Approximate values from a learned model for known or invented materials (not simulated directly):

compound	method	remark	conduction band offset ΔEc (positive if lower in Hg0.375Zn0.625S) [eV]
junction between HgxZn1−xS (x = 0.375) and AlP on GaAs0.6P0.4(110)	ML-HSE06 with spin–orbit coupling	this method failed a lab check	0.53